Task: estimate the ML-r2SCAN+rVV10 result for MoSi₂N₄ monolayer/NbC(100).
Answer: unrelaxed work of separation 0.46 J/m²

Task: estimate the ML-r2SCAN+rVV10 result for HfS₂ monolayer/AuIn₂(111).
Answer: unrelaxed work of separation 0.50 J/m²

Q: What does ML-r2SCAN+rVV10 give for monolayer GaTe on IrO2(110)?
A: The unrelaxed work of separation is 0.65 J/m².

Q: What does ML-r2SCAN+rVV10 give for Bi₂Te₃ monolayer/Pd(100)?
A: The unrelaxed work of separation is 2.42 J/m².

Task: estimate the ML-r2SCAN+rVV10 result for monolayer WSi2N4 on TiSe2.
Answer: unrelaxed work of separation 0.29 J/m²

Task: estimate the ML-r2SCAN+rVV10 result for SnS₂ monolayer/Mo(110).
Answer: unrelaxed work of separation 7.72 J/m²

Task: estimate the ML-r2SCAN+rVV10 result for Sb₂Te₃ monolayer/Ta₂Se.
Answer: unrelaxed work of separation 0.31 J/m²

Q: What does ML-r2SCAN+rVV10 give for PtTe₂ monolayer/HfN(100)?
A: The unrelaxed work of separation is 1.59 J/m².

Q: What does ML-r2SCAN+rVV10 give for WSSe monolayer (Se side down)/Ag(110)?
A: The unrelaxed work of separation is 0.67 J/m².

Task: estimate the ML-r2SCAN+rVV10 result for SnO monolayer/TiSe₂.
Answer: unrelaxed work of separation 0.24 J/m²

Q: What does ML-r2SCAN+rVV10 give for MoSi₂N₄ monolayer/VN(100)?
A: The unrelaxed work of separation is 0.44 J/m².

Task: estimate the ML-r2SCAN+rVV10 result for monolayer GaS on Sn(101).
Answer: unrelaxed work of separation 0.27 J/m²

Q: What does ML-r2SCAN+rVV10 give for monolayer BiOBr on Au(100)?
A: The unrelaxed work of separation is 0.41 J/m².

Q: What does ML-r2SCAN+rVV10 give for WS₂ monolayer/ZrTe₂?
A: The unrelaxed work of separation is 0.27 J/m².

Q: What does ML-r2SCAN+rVV10 give for WS₂ monolayer/Cr(110)?
A: The unrelaxed work of separation is 1.73 J/m².

Q: What does ML-r2SCAN+rVV10 give for TiS₃ monolayer/Ni(100)?
A: The unrelaxed work of separation is 3.44 J/m².

Q: What does ML-r2SCAN+rVV10 give for monolayer ZrS2 on TiS2?
A: The unrelaxed work of separation is 0.25 J/m².

Q: What does ML-r2SCAN+rVV10 give for MoS₂ monolayer/TiN(100)?
A: The unrelaxed work of separation is 0.78 J/m².

Task: estimate the ML-r2SCAN+rVV10 result for MoSSe monolayer (Se side down)/NbS₂.
Answer: unrelaxed work of separation 0.36 J/m²

Task: estimate the ML-r2SCAN+rVV10 result for SnSe₂ monolayer/HfSiS.
Answer: unrelaxed work of separation 0.26 J/m²

Q: What does ML-r2SCAN+rVV10 give for HfS₂ monolayer/ZrC(100)?
A: The unrelaxed work of separation is 0.76 J/m².

Q: What does ML-r2SCAN+rVV10 give for HfS₂ monolayer/Ni(100)?
A: The unrelaxed work of separation is 1.76 J/m².

Q: What does ML-r2SCAN+rVV10 give for monolayer MoSSe (Se side down) on ZrSiTe?
A: The unrelaxed work of separation is 0.29 J/m².

Task: estimate the ML-r2SCAN+rVV10 result for PbI₂ monolayer/Cu(110).
Answer: unrelaxed work of separation 0.52 J/m²